Surrogate-model predictions

The Se$_{O}$-H$_{i}$ complex in baddeleyite-type hafnium dioxide was studied in surrogate HSE06, where its E$_{bind}$ (energy released on pairing) for Se$_{O}^{2+}$ + H$_{i}^{+}$ → (Se$_{O}$–H$_{i}$)$^{3+}$ equals -0.05 eV. The O$_{Si}$-Ti$_{Si}$ complex in 4H-carborundum in P6$_{3}$mc, hexagonal was studied in ML-predicted HSE06 (remark: shallow levels aren't counted), where its ε(+/2+) − E$_{v}$ equals 0.59 eV. The Sr$_{Al}$-Zn$_{Al}$ complex in α-aluminium oxide was studied in ML-HSE06, where its E$_{bind}$ (energy released on pairing) for Sr$_{Al}^{-}$ + Zn$_{Al}^{-}$ → (Sr$_{Al}$–Zn$_{Al}$)$^{2-}$ equals -0.4 eV. Within ML-predicted HSE06, interstitial Co next to interstitial Cu in monoclinic ZrO2 in P21/c is found to have an E$_{bind}$ (energy released on pairing) for Co$_{i}^{2+}$ + Cu$_{i}^{2+}$ → (Co$_{i}$–Cu$_{i}$)$^{4+}$ of -0.51 eV.